Properties predicted by machine learning for real and hypothetical materials:

Crystal & Symmetry & System & Theory & Remark & Result \\
\hline
barium hexafluorostannate & R-3, rhombohedral & Se$_{F}$, defect formation energy minimized over growth conditions & ML-r2SCAN with HSE06 band edges & further charges may be stable & defect formation energy of the 0 charge state for E$_F$ at the valence band edge 2.7 eV \\
InMgYSr & F-43m, cubic & - & ML-r²SCAN & - & optical dielectric constant (imaginary part, 633 nm) 21 \\